monolayer GeS on Cu(111) by ML-r²SCAN+rVV10 -> unrelaxed work of adhesion 1.14 J m-2
monolayer MoTe2 on Nb(110) by ML-r²SCAN+rVV10 -> unrelaxed work of adhesion 1.54 J m-2
ML HfSe2 in contact with WSi2(110) by ML-r²SCAN+rVV10 -> unrelaxed work of adhesion 0.77 J m-2
ML SnS in contact with Cr(110) by ML-r²SCAN+rVV10 -> unrelaxed work of adhesion 4.24 J m-2
ML MoTe2 in contact with Mo(110) by ML-r²SCAN+rVV10 -> unrelaxed work of adhesion 1.59 J m-2
ML Bi2Se3 in contact with TiS2 by ML-r²SCAN+rVV10 -> unrelaxed work of adhesion 0.25 J m-2
monolayer Bi2Se3 on WSi2(110) by ML-r²SCAN+rVV10 -> unrelaxed work of adhesion 1.46 J m-2
ML MoTe2 in contact with Au(110) by ML-r²SCAN+rVV10 -> unrelaxed work of adhesion 0.91 J m-2
ML GaSe in contact with Ta2Se by ML-r²SCAN+rVV10 -> unrelaxed work of adhesion 0.28 J m-2
ML SnO in contact with Au(100) by ML-r²SCAN+rVV10 -> unrelaxed work of adhesion 1.31 J m-2
ML arsenene in contact with Ni(100) by ML-r²SCAN+rVV10 -> unrelaxed work of adhesion 2.05 J m-2
ML antimonene in contact with Ru(10-11) by ML-r²SCAN+rVV10 -> unrelaxed work of adhesion 2.75 J m-2
ML MoS2 in contact with Tl(0001) by ML-r²SCAN+rVV10 -> unrelaxed work of adhesion 0.50 J m-2
ML GaTe in contact with Ca2N by ML-r²SCAN+rVV10 -> unrelaxed work of adhesion 1.48 J m-2
ML BiOI in contact with Hf(0001) by ML-r²SCAN+rVV10 -> unrelaxed work of adhesion 1.00 J m-2
ML MoS2 in contact with Cu3Au(111) by ML-r²SCAN+rVV10 -> unrelaxed work of adhesion 0.84 J m-2
ML ZrS2 in contact with NbC(100) by ML-r²SCAN+rVV10 -> unrelaxed work of adhesion 1.06 J m-2
ML MoSi2N4 in contact with MoSi2(110) by ML-r²SCAN+rVV10 -> unrelaxed work of adhesion 0.38 J m-2
monolayer SnS2 on NbC(100) by ML-r²SCAN+rVV10 -> unrelaxed work of adhesion 1.09 J m-2
ML WSSe (S side down) in contact with AuIn2(111) by ML-r²SCAN+rVV10 -> unrelaxed work of adhesion 0.42 J m-2
ML WSSe (S side down) in contact with ZrSiS by ML-r²SCAN+rVV10 -> unrelaxed work of adhesion 0.30 J m-2
ML Sb2Te3 in contact with Pb(100) by ML-r²SCAN+rVV10 -> unrelaxed work of adhesion 0.40 J m-2
ML WSe2 in contact with Ru(0001) by ML-r²SCAN+rVV10 -> unrelaxed work of adhesion 1.30 J m-2
ML PdSe2 in contact with Ni(111) by ML-r²SCAN+rVV10 -> unrelaxed work of adhesion 2.60 J m-2
monolayer WS2 on Ti3C2Cl2 by ML-r²SCAN+rVV10 -> unrelaxed work of adhesion 0.29 J m-2
ML arsenene in contact with Sn(101) by ML-r²SCAN+rVV10 -> unrelaxed work of adhesion 0.39 J m-2
monolayer Bi2Se3 on Sn(101) by ML-r²SCAN+rVV10 -> unrelaxed work of adhesion 0.41 J m-2
ML antimonene in contact with Pb(110) by ML-r²SCAN+rVV10 -> unrelaxed work of adhesion 0.45 J m-2
monolayer WSSe (S side down) on Ag(111) by ML-r²SCAN+rVV10 -> unrelaxed work of adhesion 0.65 J m-2
ML BiOCl in contact with Ru(11-20) by ML-r²SCAN+rVV10 -> unrelaxed work of adhesion 0.87 J m-2
ML MoSe2 in contact with W(110) by ML-r²SCAN+rVV10 -> unrelaxed work of adhesion 1.52 J m-2
ML HfSe2 in contact with Tl(10-10) by ML-r²SCAN+rVV10 -> unrelaxed work of adhesion 0.48 J m-2